Surrogate-model predictions

Within ML-predicted HSE06 hybrid DFT, Sn on Hf's site next to a vacancy of O in HfO2 in Pca21 is found to have a binding energy (positive if they attract) (Sn_Hf(-1) + v_O(0) → Sn_Hf–v_O(-1)) of 1.68 eV. Within ML-HSE06 hybrid DFT, Ti on Ge's site next to interstitial C in α-quartz GeO2 in P3121 (remark: shallow levels aren't counted) is found to have a transition level above valence band (0/-2) of 4.94 eV. Within surrogate HSE06 hybrid DFT, the Br_{O}–Sr_{Al} pair in α-Al2O3 in R-3c, rhombohedral (remark: shallow levels aren't counted) is found to have a transition level below conduction band (+2/+1) of 7.48 eV. The Mg_{C}–S_{C} pair in 4H-SiC was studied in ML-estimated HSE06 hybrid DFT, where its binding energy (positive if they attract) (Mg_C(0) + S_C(+2) → Mg_C–S_C(+2)) equals 0.64 eV. Within ML-HSE06 hybrid DFT, the Ba_{Hf}–Cd_{Hf} pair in zircon-type HfSiO4 (remark: shallow levels aren't counted) is found to have a transition level above valence band (-2/-3) of 2.28 eV. The C_{i}–N_{i} pair in monoclinic ZrO2 in P21/c, monoclinic was studied in estimated HSE06 hybrid DFT, where its binding energy (positive if they attract) (C_i(+4) + N_i(+2) → C_i–N_i(+6)) equals -1 eV. Within surrogate HSE06 hybrid DFT, C migration by the interstitial mechanism in Si3N4 in P63/m (β-phase, charge 0) is found to have a migration barrier of 1.14 eV. Br on O's site next to C on Si's site in α-quartz SiO2 in P3221 was studied in surrogate HSE06 hybrid DFT, where its binding energy (positive if they attract) (Fermi level at mid-gap) equals 1.42 eV. Within estimated HSE06 hybrid DFT, Ca on Ga's site next to interstitial vanadium (V, which isn't a vacancy) in beta-Ga2O3 in C2/m (remark: shallow levels aren't counted) is found to have a transition level above valence band (+2/+1) of 2.36 eV. Within estimated HSE06 hybrid DFT, the Sn_{In}–Cr_{i} pair in cubic In2O3 is found to have a binding energy (positive if they attract) (Sn_In(+1) + Cr_i(+2) → Sn_In–Cr_i(+3)) of -0.69 eV. The F_{N}–N_{i} pair in alpha-GaN was studied in ML-estimated HSE06 hybrid DFT (remark: shallow levels aren't counted), where its transition level above valence band (+1/-1) equals 3.08 eV. Within surrogate HSE06 hybrid DFT, interstitial Li next to interstitial Li in diamond cubic Si in Fd-3m (remark: shallow levels aren't counted) is found to have a transition level above valence band (+2/0) of 0.96 eV. Within ML-predicted r2SCAN meta-GGA, H hopping between interstitial positions in SnO2 in P42/mnm, tetragonal (rutile, singly negative) is found to have a migration barrier of 0.8 eV. C on Ge's site next to Mg on Ge's site in diamond-cubic Ge in Fd-3m was studied in ML-estimated HSE06 hybrid DFT, where its binding energy (positive if they attract) (C_Ge(0) + Mg_Ge(-2) → C_Ge–Mg_Ge(-2)) equals 0.76 eV. Within surrogate HSE06 hybrid DFT, Hf on Al's site next to Mn on Al's site in wurtzite AlN in P63mc (remark: shallow levels aren't counted) is found to have a transition level above valence band (0/-1) of 5.14 eV. The Al_{Ti}–Sr_{Ti} pair in rutile TiO2 was studied in ML-predicted HSE06 hybrid DFT (remark: shallow levels aren't counted), where its transition level above valence band (-1/-3) equals 0.96 eV.